Estimated by a model fitted to DFT

[ML-HSE06] β-Ga2O3, one As atom in place of a host O atom adjacent to the Ge-on-Ga substitution (remark: shallow levels aren't counted): ε(+2/+1) measured down from the conduction band edge = 2.28 eV